Surrogate-model predictions

According to ML-estimated r2SCAN+rVV10, a film of Pd (001) on ScB2 (10−11) (remark: this method has passed no lab check, and failed one on pairs that react) has a work of separation of 3.9 J/m².
According to ML-estimated r2SCAN+rVV10, TaSb2 (10-1) on VB (010) has a work of separation of 2.6 J/m².
According to ML-estimated r2SCAN+rVV10, LaS (100) on hexagonal NbN (10-10) has a work of separation of 2.2 J/m².
According to ML-estimated r2SCAN+rVV10, PdSe2 (001) on CrN (100) has a work of separation of 1 J/m².
According to ML-estimated r2SCAN+rVV10, I41/amd NbBO4(110) on Pa-3 RuTe2(111) has a work of separation of 0.3 J/m².
According to ML-estimated r2SCAN+rVV10, a film of Fe (110) on CaMoO4 (112) (remark: this method failed a lab check: a work of adhesion's change between two substrates) has a work of separation of 1.1 J/m².
According to ML-estimated r2SCAN+rVV10, Cu (111) on SrF2 (111) (remark: this method failed a lab check: work of separation) has a work of separation of 0.4 J/m².
According to ML-estimated r2SCAN+rVV10, Fm-3m Cu(111) on I-42d CuAlSe2(110) (remark: this method failed a lab check: work of separation) has a work of separation of 1.3 J/m².
At the ML-estimated r2SCAN+rVV10 level, Ag (100) on BaMg2Bi2 (0001) (remark: this method failed a lab check: work of separation) shows a work of separation of 1.2 J/m².
At the ML-estimated r2SCAN+rVV10 level, I4/mmm TiH2(101) on Immm Nb3B4(001) shows a work of separation of 3.2 J/m².
According to ML-estimated r2SCAN+rVV10, WP2 (010) on V3Si (100) has a work of separation of 3.7 J/m².
At the ML-estimated r2SCAN+rVV10 level, Dy (10-10) on TaN (11-20) (P-6m2) shows a work of separation of 3.5 J/m².